A machine-learned model estimated all of the following values to approximate the stated functional; they are not calculations or measurements. Some random noise has been added.

In the ML-r2SCAN+rVV10 description of the Ag(111)/RuO2(101) junction incorporating 1.1e15 atoms/cm² of Cl (remark: this method has passed no lab check, and failed one on pairs that react), the relaxed work of separation (cost per unit area of detaching the film, with the impurity on the more favourable face) is 1.2 J/m².
ML-r2SCAN+rVV10 relaxed work of adhesion for the Sr(001)-on-ZrC(001) interface carrying H at 1.25 monolayer coverage (remark: this method has passed no lab check, and failed one on pairs that react): about 1.0 J/m².
Note on the interface between Sb(0001) and ZnO(10-10) containing 10.9 atoms/nm² of Cr (remark: this method failed a lab check: a work of adhesion's change between two substrates): relaxed work of separation (cost per unit area of detaching the film, with the impurity on the more favourable face) with ML-r2SCAN+rVV10 is 1.47 J/m².
For reference, the ML-r²SCAN relaxed interfacial work of separation for a layer of Pd(111) on a substrate of Pt-terminated PtCoO2(0001) with 12.5 N atoms per square nanometre sandwiched between them (remark: not checked against measurements) is 0.7 J/m².
The value we adopt for the ML-r2SCAN+rVV10 work of separation after relaxation of N-terminated tungsten carbide-structured TaN(10-12) covered first with S at a coverage of 2.17 ML and then with Bi(0001) (remark: this method has passed no lab check, and failed one on pairs that react) is about 0.3 J/m².
The predicted relaxed work of separation (impurity left on the energetically preferred surface) for a film of Ru(0001) on rock salt-structured TaN(001) with 8.3e14 atoms/cm² of Cl at the interface (remark: this method has passed no lab check, and failed one on pairs that react), using ML-r2SCAN+rVV10, is 1.02 J/m².
In the ML-r2SCAN+rVV10 description of TiN(001) on Ti-terminated Ti3AlC2(0001) with Cl at 0.59 monolayer coverage trapped beneath the film (remark: this method has passed no lab check, and failed one on pairs that react), the work of adhesion (energy per area to part the interface into relaxed surfaces, leaving the impurity where the energy is lower) is 0.88 J/m².
